ML estimates for known or invented materials:

Within an ML model of the study of adsorption in HSE06+D4 (starting from r²SCAN's structures), the V2Mg4O9 (10-10) surface (P-3c1) is found to have an E_ads of OH (HSE06+D4) of 1.20 eV.
the HgCeRbO3 (100) surface (Imm2) was studied in ML-RPBE, where its E_ads(H) from RPBE equals -0.46 eV.
Within ML-RPBE, the (001) surface of KLa7Al14Ag16Te2 (P-4m2) is found to have an E_ads(H) from RPBE of 0.10 eV.
the V7PdHf3 (100) surface (Pnma) was studied in ML-RPBE, where its E_ads(H) from RPBE equals -0.91 eV.
the Au4Cu3Co6Mn2Mg3 (110) surface (P4) was studied in ML-RPBE, where its COOH adsorption energy (RPBE) equals -0.90 eV.
the Au5Ag3Fe8Ga12Ba2 (110) surface (I23) was studied in ML-DFT (r2SCAN), where its E_ads(F) from r2SCAN equals -1.72 eV.
Within ML-RPBE, the (001) surface of CdSnSb2 (Pmma) is found to have an E_ads(H) from RPBE of 0.41 eV.
the Mo2Mn2C3 (31-1) surface (C2/m) was studied in ML-RPBE, where its CO adsorption energy (RPBE) equals -1.15 eV.
the Ni3Lu2B6 (131) surface (Cmmm) was studied in ML-DFT (r2SCAN), where its E_ads(O) from r2SCAN equals -2.02 eV.
Within ML-DFT (r2SCAN), the (120) surface of Cu3TaSe2S2 (Pmn21) is found to have an E_ads(O) from r2SCAN of 1.39 eV.
Within an ML model of the study of adsorption in HSE06+D4 (starting from r²SCAN's structures), the (001) surface of Ca6Cu5 (I4/mmm) is found to have an energy change on oxygen adsorption using the HSE06 hybrid functional with Grimme's D4 dispersion of -2.38 eV.
Within ML-DFT (r2SCAN), the AlInSiS4 (011) surface (I222) is found to have an E_ads(O) from r2SCAN of 1.01 eV.
The (100) surface of BaPtO3 (C2/m) was studied in ML-RPBE, where its E_ads(C) from RPBE equals 4.00 eV.
Within ML-RPBE, the (122) surface of Ti3CoTa2B4 (Amm2) is found to have an E_ads(H) from RPBE of -1.02 eV.
the Ga7Ca2Ge (100) surface (P4mm) was studied in ML-RPBE, where its E_ads(C) from RPBE equals 3.34 eV.
Within an ML model of the study of adsorption in HSE06 (starting from r²SCAN's structures), the (100) surface of Zr10Si6Pd2C (Fmmm) is found to have an adsorption energy E_ads of H at the HSE06 level of -1.07 eV.
the Fe2As3 (11-20) surface (R-3c) was studied in ML-RPBE, where its E_ads(O) from RPBE equals 0.60 eV.
Within ML-RPBE, the SnScCa (010) surface (Pnma) is found to have an E_ads(C) from RPBE of 1.90 eV.
the PdNiSi (20-21) surface (P-62m) was studied in ML-RPBE, where its E_ads(H) from RPBE equals -0.46 eV.
Within an ML model of the study of adsorption in HSE06 (starting from r²SCAN+rVV10's structures), the Ca10Te19 (101) surface (P42/n) is found to have an adsorption energy E_ads of S at the HSE06 level of -0.23 eV.
Within an ML model of the study of adsorption in HSE06+D4 (starting from r²SCAN's structures), the Ru4YLa (11-20) surface (R3m) is found to have an E_ads of CO (HSE06+D4) of -3.00 eV.
Within ML-DFT (r2SCAN), the AlRuCe (100) surface (Pnma) is found to have a r2SCAN E_ad(OH) of -1.91 eV.
Within ML-RPBE, the In3PdCa2 (20-1) surface (Cm) is found to have an E_ads(C) from RPBE of 3.41 eV.
Within an ML model of the study of adsorption in HSE06+D4 (starting from r²SCAN's structures), the Co7GaAs8 (021) surface (Cm) is found to have an E_ads of CO (HSE06+D4) of -1.70 eV.
the Y3AsS2 (001) surface (Immm) was studied in ML-RPBE, where its E_ads(C) from RPBE equals 3.72 eV.
Within ML-RPBE, the V2Ra3O8 (01-15) surface (R-3m) is found to have an E_ads(O) from RPBE of 2.59 eV.
the cadmium(II) telluride (0001) surface (P3m1) was studied in an ML model of the study of adsorption in HSE06+D4 (starting from r²SCAN's structures), where its E_ads of CO (HSE06+D4) equals -0.13 eV.
the ZnCd2Se2S (114) surface (Imm2) was studied in an ML model of the study of adsorption in HSE06+D4 (starting from r²SCAN+rVV10's structures), where its energy change on sulfur adsorption using the HSE06 hybrid functional with Grimme's D4 dispersion equals 0.82 eV.
Within ML-DFT (r2SCAN), the (104) surface of PdPtAu6 (P4/mmm) is found to have a r2SCAN E_ad(OH) of 0.68 eV.
Within ML-RPBE, the NiCo (110) surface (P4/mmm) is found to have an E_ads(O) from RPBE of 0.04 eV.
the BiSnLa6 (102) surface (P4/mmm) was studied in an ML model of the study of adsorption in HSE06+D4 (starting from r²SCAN's structures), where its energy change on sulfur adsorption using the HSE06 hybrid functional with Grimme's D4 dispersion equals -3.87 eV.
the ZnPdTm (010) surface (Pnma) was studied in ML-DFT (r2SCAN), where its r2SCAN E_ad(H2O) equals -0.96 eV.